Estimates, from a fitted model

Columns: ML-estimated thermal conductivity [W/(m K)]; ML-estimated linear coefficient of thermal expansion [10⁻⁶/K]; ML-estimated Debye θ [K]; ML-estimated tensile modulus [GPa]
Cd₀.₈₁Ca₀.₁₉F₂ | 1.82 19 336 80
RbBiSO | 0.84 23 170 40
Ta3Si2Te6 | 2.00 10 188 67
Na0.8Rb0.2Br | 1.57 41 191 25
LiY₀.₈₃Lu₀.₁₇F₄ | 4.60 13 412 90
KLaFe₄S₈ | 2.33 14 262 48
triclinic P₃H₅O₁₀ [P1̄] | 2.27 27 371 37
Y₂HgS₄ | 1.89 7.6 229 62
rhombohedral CoS₃C [R3̄c] | 3.92 14 345 72
K₃TeI₂F₇ | 0.64 37 172 22
Cu₂.₃₁Ag₀.₇Sb₀.₈₉As₀.₁₂Se₃.₉₈ | 1.07 9 216 52
La₃TaO₇ | 1.32 10 404 180
cubic Ba₀.₉Sr₀.₁F₂ [Fm3̄m] | 3.74 21 286 66
KSbTe₂ | 0.80 25 163 33
Ca₃.₉₂Eu₀.₀₈Ag₀.₉₄₈Mg | 33.5 22 228 30
Zr₄Si₅ | 21.7 9 523 240
MnSb₄Te₇ | 1.11 17 169 47
Nb2As0.66S0.34C | 19.0 8 476 290
Bi3Rh | 6.2 14 141 63
MgGeP2 | 21.5 4.3 400 90
Ca₃AlP₃ | 2.54 13 404 90
V₂GeO₇ | 4.24 7.4 436 90
cubic Cd₀.₃₈Mn₀.₆₂Te [F4̄3m] | 1.80 5.1 161 35
Rb4Zn7P7 [Cmcm] | 2.09 21 283 65
Bi₃LaO₉Te | 1.04 10 302 120
Pr₃Al₅O₁₂ | 7.7 7.6 619 250
Rb₄Sn₂Sb₃Br₂₇ | 0.451 34 113 13
CaSiN₁.₉P₀.₁Yb₀.₀₂O₀.₀₃ | 7.1 6.6 652 200
Cr₂Si₂PdO₈ | 5.4 5.1 614 220
Sr₂CdCo₃P₄ | 15.9 12 320 110
orthorhombic RbAg₂I₃ [Pnma] | 0.163 35 95.6 14
Te0.04Nb1.03S1.96 [P-6m2] | 6.7 11 286 76